Surrogate-model predictions

Compound	Case	Functional	Result
α-Al2O3	nearest-neighbour pair of In at a site normally held by Al and B substituting for Al	surrogate HSE06	binding energy (positive if they attract) (between neutral defects) 0.31 eV
SiGe, ordered as zinc blende (the real alloy is random)	Bi_Ge-C_Si pair	estimated HSE06	binding energy (positive if they attract) (Bi_Ge(+1) + C_Si(0) + e⁻ → Bi_Ge–C_Si(0)) 0.43 eV
wurtzite AlN	1NN complex of Sb on the Al sublattice with H at an interstitial site	ML-HSE06	binding energy for Sb_Al(+1) + H_i(-1) → Sb_Al–H_i(0) 1.37 eV
monoclinic HfO2	nearest-neighbor pair of a N_i interstitial and I substituting for O	ML-estimated HSE06	binding energy (attraction positive) for I_O(+1) + N_i(+3) → I_O–N_i(+4) -0.03 eV